Machine-learned estimates follow: all values approximate what the named method would give, and none is a calculation or measurement. Some random noise has been added.

The predicted pairwise binding energy for one Se atom in place of a host O atom adjacent to the vanadium-on-Sr substitution in tetragonal SrTiO3 (remark: all defects neutral), using ML-predicted HSE06, is about 1.95 eV.
For reference, the ML-predicted r2SCAN+rVV10 interfacial work of separation for the Mo(110)/polar orthorhombic hafnia-type ZrO2(210) interface after the addition of C at an areal density of 6.0 nm^-2 (remark: this method failed a lab check: a work of adhesion's change between two substrates) is 1.6 J/m².
In the ML-predicted r2SCAN description of Sn(100) deposited over 1.3e15 H atoms per square centimetre on Mo-ended Mo2B(001) (CuAl2 structure) (remark: not checked against measurements), the relaxed interfacial work of separation is about 0.6 J/m2.
The short answer is that the ML-predicted r2SCAN segregation energy per dopant atom for the Pt5Ga3/SiGe(110) interface with Ga on the Si sublattice (remark: an idealized interface) is -0.7 eV.
Note that the ML-predicted HSE06 binding energy (separated minus paired, all defects neutral) for Sr on the Ge sublattice in the first coordination shell of the F-on-O substitution in rutile GeO2 is 4.0 eV.
The value we adopt for the ML-predicted r2SCAN dopant segregation energy (positive if the dopant prefers the semiconductor interior to every interface site) of one Pt atom in an interstitial position at the junction of CoAl and Si(001) (remark: an idealized interface) is -2.4 eV.
